Output of a DFT surrogate for real and hypothetical materials

crystal  symmetry  system  functional  ionization potential [eV]
AgTcSe4  I41/a  (103) surface, from the bulk band edges  ML-HSE  5.81
CuSnF$_{6}$  P$\bar{1}$  (01$\bar{1}$) surface, from the bulk band edges  ML-r²SCAN  8.38